AgSe2Cl in bilayer form by ML-r²SCAN+rVV10 (remark: this method failed a lab check) → work of adhesion (W_ad) 0.304 J/m²
SbS2 in bilayer form by ML-r²SCAN+rVV10 (remark: this method failed a lab check) → work of adhesion (W_ad) 0.318 J/m²